Q: What does ML-HSE06 + SOC give for Al$_{0.5}$Ga$_{0.5}$As$_{0.4375}$P$_{0.5625}$/InAlP (In fraction 0.25) on GaAs(110) (remark: this method failed a lab check)?
A: The hole barrier from Al$_{0.5}$Ga$_{0.5}$As$_{0.4375}$P$_{0.5625}$ into In$_{0.25}$Al$_{0.75}$P is 0.38 eV.

Q: What does ML-r²SCAN+rVV10 give for a neutral S vacancy in Ag$_{2}$Tl$_{3}$Cs$_{4}$As$_{3}$S$_{12}$ (P$\bar{1}$) (sulfur-rich environment)?
A: The formation energy is 0.69 eV.